Q: What does ML-r2SCAN+rVV10 give for La0.37Se0.63 glass (remark: a learned potential made the glass)?
A: The formation energy is -1.88 eV/atom.